Estimated by a model fitted to DFT

| Compound | Theory | Remark | Ideal work of separation [J m⁻²] |
|---|---|---|---|
| P42/mnm RuO2(110)/Pm-3m HfRu(110) interface | ML-r2SCAN+rVV10 | - | 4.34 |
| Fm-3m Pb(111)/F-43m AlSb(100) interface | ML-r2SCAN+rVV10 | this method failed a lab check: work of separation | 0.93 |